Estimated by a model fitted to DFT

- 4H-SiC, Si-vacancy-assisted migration of Si-site Cd, doubly negative: surrogate r2SCAN meta-GGA migration barrier 3.85 eV